These calculated values have been blurred a little, so none is exact

Calculations on an oxygen–silicon divacancy in HfSiO4 in I41/amd with approximate HSE06 hybrid DFT (remark: v_O–v_Si(+2) can rearrange into a lower defect; the host may rearrange around v_O–v_Si(+2); the host may rearrange around v_O–v_Si(+1); v_O–v_Si can rearrange into a lower defect) yield a (1+/2+) defect level below the bottom of the conduction band of 5.46 eV.
With approximate HSE06 hybrid DFT, we obtain for a defect pair of Fe replacing Ga and N replacing O in beta-Ga2O3 in C2/m a (0/1+) defect level below the bottom of the conduction band of 2.56 eV.
With approximate HSE06 hybrid DFT, we obtain for a defect pair of Ga on the Zn site and an interstitial H atom in ZnGaInO4 in P2/m (alloy in an ordered configuration) (remark: at or just beyond a band edge in HSE06) a (0/2+) defect level below the bottom of the conduction band of -0.15 eV.
With approximate HSE06 hybrid DFT, we obtain for a defect pair of F replacing O and Mg replacing Si in low quartz (SiO2) (remark: the host may rearrange around F_O–Mg_Si(+1)) a (0/1+) defect level below the bottom of the conduction band of 7.02 eV.
With approximate HSE06 hybrid DFT, we obtain for a defect pair of F replacing O and an interstitial H atom in wurtzite ZnO (remark: F_O–H_i(+2) is lower with its parts further apart) a (0/2+) defect level below the bottom of the conduction band of 0.41 eV.